Estimated by a model fitted to DFT

2H-MoS2 (P63/mmc), La on Mo's site next to interstitial Ni | estimated hybrid DFT (HSE06) | binding energy (positive if they attract) (La_Mo(-1) + Ni_i(0) → La_Mo–Ni_i(-1)): 0.23 eV
monoclinic Ga2O3, defect pair of potassium replacing gallium and beryllium replacing gallium | ML-hybrid DFT (HSE06) (remark: shallow levels aren't counted) | transition level above valence band (0/-1): 1.38 eV
alpha-Al2O3, defect pair of interstitial copper and carbon replacing oxygen | ML-predicted hybrid DFT (HSE06) | binding energy (positive if they attract) (C_O(+2) + Cu_i(+1) → C_O–Cu_i(+3)): 0.5 eV
GaN, defect pair of interstitial copper and a nitrogen vacancy | ML-estimated hybrid DFT (HSE06) (remark: shallow levels aren't counted) | transition level below conduction band (+3/+2): 3.18 eV
monoclinic HfO2 (P21/c), Cu on Hf's site next to W on Hf's site | surrogate hybrid DFT (HSE06) (remark: shallow levels aren't counted) | transition level above valence band (-3/-4): 5.53 eV
beta-Si3N4 (P63/m), Ti on Si's site next to Zn on Si's site | ML-estimated hybrid DFT (HSE06) | binding energy (positive if they attract) (between neutral defects): 0.35 eV
Si, defect pair of interstitial beryllium and a sulfur substitutional | surrogate hybrid DFT (HSE06) (remark: shallow levels aren't counted) | transition level below conduction band (+2/+1): 0.69 eV
alpha-quartz SiO2, defect pair of interstitial hydrogen and sodium replacing silicon | ML-estimated hybrid DFT (HSE06) | binding energy (positive if they attract) (Na_Si(-1) + H_i(+1) → Na_Si–H_i(0)): 3.16 eV
3C-SiC (F-43m), Ge on Si's site next to O on C's site | surrogate hybrid DFT (HSE06) | binding energy (positive if they attract) (Ge_Si(0) + O_C(+1) → Ge_Si–O_C(+1)): 0.26 eV
diamond-cubic C, vacancy-assisted diffusion of substitutional ruthenium on carbon sites, singly negative | surrogate DFT (r2SCAN) | migration barrier: 7.27 eV
ZnO, defect pair of a zinc interstitial and interstitial vanadium | ML-hybrid DFT (HSE06) (remark: shallow levels aren't counted) | transition level below conduction band (+4/+3): 1.34 eV
Si2N2O (Cmc21), Re on Si's site next to interstitial Cu | surrogate hybrid DFT (HSE06) | binding energy (positive if they attract) (Re_Si(-1) + Cu_i(+1) → Re_Si–Cu_i(0)): 2 eV
bixbyite Sc2O3, vacancy-assisted diffusion of substitutional selenium on oxygen sites, net charge 0 | ML-estimated DFT (r2SCAN) | migration barrier: 3.16 eV
ZnSe (F-43m), Sc migration by the vacancy mechanism, zinc-blende, on Zn's site, paired with a vacancy of Zn, charge -1 | estimated DFT (r2SCAN) | migration barrier: 1.47 eV
BN (F-43m), Be on B's site next to Sr on B's site | surrogate hybrid DFT (HSE06) | binding energy (positive if they attract) (Be_B(-1) + Sr_B(0) → Be_B–Sr_B(-1)): 0.38 eV
HfZrO4 (Pc, no. 7), defect pair of scandium replacing zirconium and germanium replacing zirconium, ordered alloy phase | ML-hybrid DFT (HSE06) (remark: shallow levels aren't counted) | transition level below conduction band (-1/-3): 1.28 eV
GaAs, defect pair of interstitial carbon and molybdenum replacing gallium | ML-hybrid DFT (HSE06) | binding energy (positive if they attract) (Mo_Ga(0) + C_i(-1) → Mo_Ga–C_i(-1)): 1.06 eV
GaSb, defect pair of interstitial hydrogen and interstitial carbon | surrogate hybrid DFT (HSE06) | binding energy (positive if they attract) (between neutral defects): 1.32 eV
InP, defect pair of potassium replacing indium and barium replacing indium | estimated hybrid DFT (HSE06) | binding energy (positive if they attract) (between neutral defects): 0.23 eV
zincblende SiGe, defect pair of a germanium vacancy and lutetium replacing silicon, ordered alloy phase | surrogate hybrid DFT (HSE06) | binding energy (positive if they attract) (between neutral defects): 2.24 eV
monoclinic ZrO2 (P21/c), Cd on Zr's site next to Ge on Zr's site | ML-predicted hybrid DFT (HSE06) (remark: shallow levels aren't counted) | transition level above valence band (0/-1): 1.3 eV
InGaZnO4 (P2/m, no. 10), defect pair of hafnium replacing gallium and fluorine replacing oxygen, ordered alloy phase | surrogate hybrid DFT (HSE06) | binding energy (positive if they attract) (F_O(+1) + Hf_Ga(+1) → F_O–Hf_Ga(+2)): -0.3 eV
Ge, defect pair of an yttrium substitutional and a vanadium substitutional | estimated hybrid DFT (HSE06) | binding energy (positive if they attract) (between neutral defects): 1.5 eV
wurtzite BeO, vacancy-assisted diffusion of substitutional rhenium on beryllium sites, net charge 0 | ML-estimated DFT (r2SCAN) | migration barrier: 2.85 eV
zircon-type ZrSiO4, defect pair of interstitial sodium and interstitial chromium | estimated hybrid DFT (HSE06) (remark: shallow levels aren't counted) | transition level above valence band (+1/0): 5.35 eV
ZnTe (F-43m), Si migration by the vacancy mechanism, zinc-blende, on Zn's site, paired with a vacancy of Zn, charge 0 | estimated DFT (r2SCAN) | migration barrier: 1.88 eV
AlN, defect pair of niobium replacing aluminum and lanthanum replacing aluminum | ML-predicted hybrid DFT (HSE06) | binding energy (positive if they attract) (between neutral defects): 0.33 eV
2H-WSe2, defect pair of zinc replacing tungsten and boron replacing tungsten | estimated hybrid DFT (HSE06) | binding energy (positive if they attract) (Fermi level at the conduction band's bottom): -1.73 eV
rutile TiO2 (P42/mnm, no. 136), defect pair of interstitial nickel and calcium replacing titanium | ML-hybrid DFT (HSE06) (remark: shallow levels aren't counted) | transition level above valence band (+2/0): 0.49 eV
α-quartz GeO2, cobalt interstitial migration, singly positive | ML-hybrid DFT (HSE06) | migration barrier: 0.28 eV
rutile SnO2, molybdenum interstitial migration, net charge +6 | ML-hybrid DFT (HSE06) | migration barrier: 1.33 eV
Au (Fm-3m), Cu migration by the vacancy mechanism, fcc, on Au's site, paired with a vacancy of Au | surrogate DFT (r2SCAN) | migration barrier: 0.59 eV